Surrogate-model predictions

crystal & theory & work of separation [J/m²] \\
\hline
Rh$_{2}$P(111) [Fm$\bar{3}$m] covered by Mo$_{3}$Si(111) [Pm$\bar{3}$n] & ML-estimated r2SCAN+rVV10 & 4.3 \\
AgLaOS(001) [P4/nmm] covered by CdSnP$_{2}$(100) [I$\bar{4}$2d] & ML-estimated r2SCAN+rVV10 & 1 \\